Iron at the magnesium position (Fe_Mg) in ordered Mg0.8Zn0.2O (C2/m) was studied in ML-r2SCAN with HSE06 band edges (remark: further charges may be stable), where its transition level above valence band (0/-1) equals 5.16 eV.
Rb3B12H12I (R-3m) was studied in ML-DFT-r2SCAN, where its hole mass equals 2.79 m_e.
Pnnm Ti2Se(100) on R3m MoS2(0001) was studied in ML-r2SCAN+rVV10 with HSE06 band edges (remark: this method failed a lab check), where its electron barrier equals 0.60 eV.
Within ML-r2SCAN+rVV10, the rubidium calcium chloride(100) surface (I4/mcm) is found to have a surface energy of 0.37 J/m2.
Within ML-DFT-r2SCAN, Ta4SnC2P (P-6m2) is found to have a plasma frequency of 5.10 eV.
Within ML-DFT-r2SCAN, the (20-21) surface of ScMo2Re2N4 (P-3m1) is found to have a work function of 4.13 eV.
An oxygen vacancy (V_O) in MgKAs3O9 (P-6c2) was studied in ML-DFT-HSE06 (remark: further charges may be stable), where its transition level above valence band (+1/0) equals 1.40 eV.
Within ML-DFT-r2SCAN, ZnIn3Mg2 (P4/mmm) is found to have a shear modulus of 12.9 GPa.
the W4GaCBi(010) surface (Cmcm) was studied in ML-DFT-r2SCAN, where its work function equals 3.84 eV.
the Ba2GeAs2(010) surface (P21/c) (from the bulk band edges) was studied in ML-DFT-HSE06, where its ionization energy equals 2.97 eV.
Within ML-DFT-r2SCAN, the Tc2Zr3N4(101) surface (C2/m) is found to have a work function of 3.06 eV.
Within ML-DFT-r2SCAN, a dilute Sn impurity in ruthenium (P63/mmc) is found to have a heat of solution from its element of 0.83 eV.
ZrGaSnS4 (Imma) was studied in ML-DFT-HSE06, where its predicted band gap equals 0.00 eV.
Within ML-DFT-r2SCAN, amorphous W46B33Fe21 (remark: a learned potential made the glass) is found to have a formation energy of 0.09 eV/atom.
Within ML-DFT-r2SCAN, Ca2AuAl (Amm2) is found to have a plasma frequency of 4.37 eV.
Within ML-r2SCAN+rVV10 with HSE06 band edges, P4/nmm SmSF(001) on Fd-3m Si(110) (remark: 4f levels left out) is found to have a valence offset (film less substrate) of -1.95 eV.